RbOsO3Cl (P21/m), (001) surface, from the bulk band edges | ML-r²SCAN | ionisation energy 5.82 eV
Hg7Cu (P-6m2), (10-10) surface | ML-r²SCAN | specific surface energy 0.24 J m-2
Pb4ClF7 (P3m1) | ML-r²SCAN+rVV10 | estimated VBM–CBM gap 4.26 eV
Ca4CoO8 (C2/m) | ML-HSE (remark: without LO-TO splitting) | highest-frequency Γ mode without LO–TO splitting 776 1/cm
amorphous Sc58Ti25W17 oxide | ML-r²SCAN (remark: a learned potential made the glass) | static dielectric constant 21.2
amorphous Ge31As33Se36 | an ML model of a learned potential | ρ_mass 4.55 g/cc
InAsTe3 (R3m) | ML-HSE | estimated VBM–CBM gap 0.34 eV
Ag(100) contact to MoTe2 monolayer | ML-r²SCAN+rVV10 | unrelaxed W_sep 0.79 J m-2